Surrogate-model predictions

Calculations on migration of the W interstitial in indium monophosphide (space group F-43m, cubic) (zinc-blende, +1 charge state) with ML-r2SCAN yield a migration barrier of 0.98 eV.
With estimated HSE06, we obtain for the Na_i-P_Si complex in diamond cubic elemental silicon a binding energy for EF = Ev + Eg/2 (positive means attraction) of -0.54 eV.
Calculations on the H_i-V_O complex in alpha-quartz silicon(IV) oxide with ML-estimated HSE06 yield a binding energy for V_O^•• + H_i^• -> (V_O-H_i)^••• (positive means attraction) of -1.32 eV.
With estimated HSE06, we obtain for the Ti_B-Si_N complex in c-boron nitride (remark: shallow levels aren't counted) an acceptor ionization energy (0/−) of 4.81 eV.
With ML-estimated HSE06, we obtain for the Zn_i-Ta_Zn complex in B4 zinc monoxide a binding energy for Ta_Zn^• + Zn_i^•• + e⁻ -> (Ta_Zn-Zn_i)^•• (positive means attraction) of -0.19 eV.
With ML-estimated HSE06, we obtain for the Se_N-I_N complex in β-trisilicon tetranitride (remark: shallow levels aren't counted) a (3+/+) charge transition level below the CBM of 2.85 eV.
Calculations on the Mn_i-V_O complex in monoclinic hafnium(IV) oxide (space group P2_1/c, monoclinic) with estimated HSE06 yield a binding energy for EF = Ev + Eg/2 (positive means attraction) of 0.51 eV.
Calculations on the Cl_i-La_Mg complex in magnesium monoxide (space group Fm-3m, cubic) with ML-HSE06 (remark: shallow levels aren't counted) yield a (+/0) charge transition level above the VBM of 3.78 eV.
With ML-HSE06, we obtain for the Te_Si-N_C complex in 4H-carborundum a binding energy for N_C^• + Te_Si^• -> (N_C-Te_Si)^•• (positive means attraction) of -0.12 eV.
With ML-HSE06, we obtain for C on O's site next to interstitial F in β-Ga2O3 (space group C2/m) (remark: shallow levels aren't counted) a (+/0) charge transition level above the VBM of 2.76 eV.
Calculations on the Co_i-Sr_Ga complex in hexagonal gallium mononitride with ML-estimated HSE06 (remark: shallow levels aren't counted) yield a (2+/+) charge transition level above the VBM of 0.58 eV.
Calculations on the Be_i-Al_Ti complex in rutile titanium(IV) oxide (space group P4_2/mnm, tetragonal) with ML-estimated HSE06 yield a binding energy for Al_Ti^× + Be_i^•• -> (Al_Ti-Be_i)^•• (positive means attraction) of 0.24 eV.
With ML-r2SCAN, we obtain for diffusion of Zn-site Zr via Zn vacancies in zinc telluride (space group F-43m, cubic) (zinc-blende, -2 charge state) a migration barrier of 1.57 eV.
Calculations on P on Ge's site next to interstitial C in diamond-cubic Ge (space group Fd-3m) with ML-predicted HSE06 (remark: shallow levels aren't counted) yield a (+/0) charge transition level above the VBM of 0.35 eV.
Calculations on migration of the Cr interstitial in germanium(IV) oxide (space group P3_121, trigonal) (α-quartz, +1 charge state) with surrogate r2SCAN yield a migration barrier of 0.35 eV.
With surrogate HSE06, we obtain for the C_Al-C_Al complex in theta-aluminum(III) oxide (remark: shallow levels aren't counted) a (0/2−) charge transition level above the VBM of 5.19 eV.
With estimated HSE06, we obtain for the Cl_i-Cd_Ga complex in cubic gallium monoarsenide (remark: shallow levels aren't counted) an acceptor ionization energy (0/−) of 1.03 eV.
With ML-estimated HSE06, we obtain for the Mn_i-Co_i complex in cubic diamond (carbon) a binding energy for Co_i^× + Mn_i^× -> (Co_i-Mn_i)^× (positive means attraction) of 2.43 eV.
Calculations on O on Sb's site next to interstitial Mn in zinc-blende GaSb (space group F-43m) with surrogate HSE06 yield a binding energy for O_Sb′ + Mn_i^× -> (O_Sb-Mn_i)′ (positive means attraction) of 0.86 eV.
With ML-predicted HSE06, we obtain for the Sb_Al-Ga_La complex in rhombohedral perovskite lanthanum aluminium oxide a binding energy for neutral defects (positive means attraction) of 0.62 eV.
With ML-HSE06, we obtain for the Zr_W-Sb_W complex in 2H-tungsten(IV) sulfide (space group P6_3/mmc, hexagonal) (remark: shallow levels aren't counted) a (−/2−) charge transition level above the VBM of 0.63 eV.
With ML-estimated HSE06, we obtain for the Li_i-C_O complex in C-type yttrium sesquioxide a binding energy for C_O^•• + Li_i^• -> (C_O-Li_i)^••• (positive means attraction) of -0.24 eV.
Calculations on migration of the Zr interstitial in calcium difluoride (space group Fm-3m, cubic) (fluorite-type, +4 charge state) with ML-HSE06 yield a migration barrier of 2.87 eV.
Calculations on Y on Cd's site next to interstitial H in zinc-blende CdTe (space group F-43m) with ML-predicted HSE06 yield a binding energy for neutral defects (positive means attraction) of 1 eV.
With ML-predicted HSE06, we obtain for the Mg_Si-Al_Si complex in hafnium(IV) silicate (space group I4_1/amd, tetragonal) a binding energy for Al_Si′ + Mg_Si′ -> (Al_Si-Mg_Si)′′ (positive means attraction) of -0.11 eV.
With estimated r2SCAN, we obtain for diffusion of B-site La via B vacancies in boron monoarsenide (space group F-43m, cubic) (zinc-blende, -1 charge state) a migration barrier of 3.91 eV.
Calculations on migration of the Sn interstitial in zinc monoselenide (space group F-43m, cubic) (zinc-blende, neutral) with ML-HSE06 yield a migration barrier of 0.68 eV.
With ML-predicted HSE06, we obtain for the Y_Zr-B_Hf complex in ordered Hf0.5Zr0.5O2 (space group Pc, monoclinic) (compositionally ordered alloy) a binding energy for B_Hf′′′ + Y_Zr′ -> (B_Hf-Y_Zr)′′′′ (positive means attraction) of -0.15 eV.
With ML-HSE06, we obtain for the Sn_Ge-F_Ge complex in zincblende Si0.5Ge0.5 (compositionally ordered alloy) a binding energy for F_Ge^••• + Sn_Ge^× -> (F_Ge-Sn_Ge)^••• (positive means attraction) of 0.23 eV.
With ML-estimated HSE06, we obtain for the F_i-V_Zr complex in monoclinic zirconium(IV) oxide (space group P2_1/c, monoclinic) (remark: shallow levels aren't counted) a (−/3−) charge transition level above the VBM of 2.12 eV.
With surrogate r2SCAN, we obtain for diffusion of Si-site Re via Si vacancies in titanium disilicide (space group Fddd, orthorhombic) (C54) a migration barrier of 1.86 eV.
Calculations on the Fe_i-La_Al complex in w-aluminium nitride with ML-estimated HSE06 (remark: shallow levels aren't counted) yield a (2+/+) charge transition level above the VBM of 1.39 eV.